Predictions of a model fitted to DFT (not calculations)

- AuPt₉Pd₂Tl₆Nd₂ (P4mm): ML-r²SCAN quasi-static Q_LSPR (−ε1/ε2) at 633 nm 0.28
- Rh₂NbTi₃ (Cmmm): ML-r²SCAN quasi-static Q_LSPR (−ε1/ε2) at 633 nm 0.21
- Ir₄Zr₂MgCa (R-3m): ML-r²SCAN quasi-static Q_LSPR (−ε1/ε2) at 633 nm 0.44
- WCrNbTa (Pm): ML-r²SCAN quasi-static Q_LSPR (−ε1/ε2) at 633 nm 0.05
- Cr₃Er (Pm-3m): ML-r²SCAN quasi-static Q_LSPR (−ε1/ε2) at 633 nm 0.04
- W₁₀NiTa₅Hf₃ (P-43m): ML-r²SCAN quasi-static Q_LSPR (−ε1/ε2) at 633 nm 0.08
- CaCoB₂₁MoW₅ (P-3m1): ML-r²SCAN quasi-static Q_LSPR (−ε1/ε2) at 633 nm 0.02
- BiSi₄N₂Se (Fm-3m): ML-r²SCAN+rVV10 quasi-static Q_LSPR (−ε1/ε2) at 633 nm 0.05